Estimated by a model fitted to DFT

| compound | symmetry | case | functional | remark | result |
|---|---|---|---|---|---|
| rocksalt magnesium oxide | - | Zr–Zn defect pair (Zr_{Mg}–Zn_{Mg}) | ML-predicted HSE06 | shallow levels aren't counted | (3+/2+) CTL above the VBM 0.1 eV |
| α-quartz silica | P3221 | interstitial Br (Br_{i}) diffusion, q = +1 | ML-estimated r2SCAN | - | migration barrier 0.55 eV |
| cubic boron nitride | - | Ti–S defect pair (Ti_{B}–S_{N}) | surrogate HSE06 | shallow levels aren't counted | (1+/0) CTL above the VBM 3.91 eV |
| 3C-silicon carbide | F-43m | O–Ga defect pair (O_{C}–Ga_{C}) | ML-HSE06 | - | binding energy of the complex (positive if bound) for (Ga_{C}-O_{C})^{×} formed from Ga_{C}′ + O_{C}^{•} 1.11 eV |
| wurtzite zinc oxide | P63mc | migration of the N_{O}–V_{O} pair, q = +3 | ML-r2SCAN | - | migration barrier 1.41 eV |
| HZO | Pc | Mn–Mg defect pair (Mn_{Zr}–Mg_{Hf}), modeled as an ordered alloy | ML-predicted HSE06 | - | binding energy of the complex (positive if bound) for neutral defects 0.81 eV |
| bixbyite yttria | - | Fe–Zn defect pair (Fe_{i}–Zn_{Y}) | estimated HSE06 | - | binding energy of the complex (positive if bound) for (Zn_{Y}-Fe_{i})^{•} formed from Zn_{Y}′ + Fe_{i}^{••} 1.6 eV |
| zincblende gallium arsenide | F-43m | interstitial Sc (Sc_{i}) diffusion, q = +3 | ML-estimated HSE06 | - | migration barrier 1.51 eV |
| hafnium silicate | I41/amd | vacancy–vacancy defect pair (V_{Si}–V_{Si}) | ML-HSE06 | shallow levels aren't counted | (2+/0) CTL above the VBM 0.3 eV |
| argutite (germania) | - | H–H defect pair (H_{i}–H_{i}) | ML-estimated HSE06 | shallow levels aren't counted | (2+/0) CTL above the VBM 3.52 eV |
| bcc tungsten | Im-3m | migration of the F_{W}–V_{W} pair | ML-estimated r2SCAN | - | migration barrier 1.63 eV |
| Si3N4 | P63/m | Sb migration by the interstitial mechanism, β-phase, charge +1 | ML-predicted r2SCAN | - | migration barrier 0.1 eV |
| rutile tin dioxide | - | Li–F defect pair (Li_{i}–F_{O}) | ML-estimated HSE06 | - | binding energy of the complex (positive if bound) for (F_{O}-Li_{i})^{••} formed from F_{O}^{•} + Li_{i}^{•} -0.34 eV |
| romarchite (tin monoxide) | - | vacancy–W defect pair (V_{O}–W_{Sn}) | ML-HSE06 | - | binding energy of the complex (positive if bound) for E_F at midgap 0.25 eV |
| monoclinic ZrO2 | P21/c | Li on Zr's site next to Y on Zr's site | ML-predicted HSE06 | shallow levels aren't counted | (1-/2-) CTL above the VBM 1.38 eV |
| rhombohedral LAO | R-3c | interstitial Pt (Pt_{i}) diffusion, q = 0 | surrogate r2SCAN | - | migration barrier 1.49 eV |
| bixbyite indium(III) oxide | Ia-3 | Na–Ca defect pair (Na_{In}–Ca_{In}) | surrogate HSE06 | shallow levels aren't counted | (1+/0) CTL above the VBM 0.41 eV |
| zincblende SiGe | - | F–Al defect pair (F_{i}–Al_{Ge}), modeled as an ordered alloy | ML-HSE06 | - | binding energy of the complex (positive if bound) for (Al_{Ge}-F_{i})^{×} formed from Al_{Ge}′ + F_{i}^{•} 1.06 eV |
| zincblende aluminum arsenide | - | Li–Sc defect pair (Li_{i}–Sc_{Al}) | surrogate HSE06 | - | binding energy of the complex (positive if bound) for neutral defects 0.13 eV |
| sinoite (disilicon dinitride oxide) | - | P–Ga defect pair (P_{N}–Ga_{O}) | ML-estimated HSE06 | shallow levels aren't counted | (2+/1+) CTL above the VBM 1.2 eV |
| ZrSiO4 | I41/amd | vacancy of Si next to interstitial Fe | ML-HSE06 | - | binding energy of the complex (positive if bound) for (V_{Si}-Fe_{i})′′′ formed from V_{Si}′′′′ + Fe_{i}^{•} 3.54 eV |
| sapphire (aluminum oxide) | - | pair made of a vanadium interstitial defect and a C interstitial defect | estimated HSE06 | - | binding energy of the complex (positive if bound) for (C_{i}-vanadium_{i})^{•} formed from C_{i}^{×} + vanadium_{i}^{•} 2.21 eV |
| β-Ga2O3 | C2/m | C on O's site next to P on O's site | ML-HSE06 | - | binding energy of the complex (positive if bound) for (C_{O}-P_{O})′ formed from C_{O}^{×} + P_{O}′ 1.63 eV |
| monoclinic hafnia | P21/c | interstitial Ru (Ru_{i}) diffusion, q = +4 | ML-estimated r2SCAN | - | migration barrier 3.19 eV |